Estimates only: a machine-learned model predicted what each named method would give, and no value below is a calculation or measurement. Some random noise has been added.

The entry for the Ag(111)-on-TiSi2(001) (C49 structure) interface carrying C at a coverage of 0.68 ML (remark: not checked against measurements) records the surrogate r2SCAN work of adhesion (energy per area to part the interface into relaxed surfaces, leaving the impurity where the energy is lower) as 1.13 J/m2.
Method: surrogate HSE06; property: cluster binding energy (isolated neutral vacancy and dopants minus the neutral cluster); structure: a vacancy decorated with two Be and two N on adjacent substitutional sites in germanium; value: 4.5 eV.
System: an extra N atom between lattice sites immediately neighbouring substitutional Cl in Ge (Fd-3m) (remark: all defects neutral); functional: surrogate HSE06; defect-pair binding energy: 2.1 eV.
Next is the 1NN complex of Se at a site normally held by Ge with a substitutional Br atom in Ge (Fd-3m), where surrogate HSE06 puts the pair dissociation energy (energy needed to split the neutral pair into isolated neutral defects) at about 2.4 eV.
The entry for one In atom in place of a host La atom paired with a vacancy left by a missing La atom at nearest-neighbour distance in hexagonal La2O3 records the surrogate HSE06 association energy (energy released on pairing, with all species neutral) as 0.16 eV.
We consider a pair of adjacent defects in germanium comprising one Al atom in place of a host Ge atom and Ni substituting for Ge (remark: all defects neutral), for which the surrogate HSE06 pair binding energy is 0.22 eV.
The surrogate r2SCAN+rVV10 functional places the relaxed work of separation (impurity left on the energetically preferred surface) for RuAl(110) on polar orthorhombic hafnia-type HfO2(210) with O impurities at 1.1e15 cm⁻² trapped beneath the film (remark: this method failed a lab check: a work of adhesion's change between two substrates) at 2.1 J/m².
